ML-r²SCAN with HSE06 band edges gives Cu vacancy in YCuSeS (P21/c) (remark: further charges may be stable) a transition level below conduction band (0/-1) of 1.71 eV.